Estimates, from a fitted model

Columns: ML-estimated Poissons ratio; ML-estimated Knoop hardness [GPa]; ML-estimated compression modulus [GPa]; ML-estimated thermal conductivity [W/(m K)]
RuPTa is 0.30 9.3 251 8.5
NaSr3VO6 is 0.26 6.1 78 1.62
La5Ta3Ni2Ir2O21 is 0.31 10.1 150 1.67
VGe₂ is 0.18 7.1 135 10.2
Zr3CoSeS6 is 0.25 4.29 58 1.82
InF is 0.29 1.45 23.7 3.81
VFeNi is 0.30 4.45 182 18.3
K₉SbN₃C is 0.29 1.22 19.9 1.13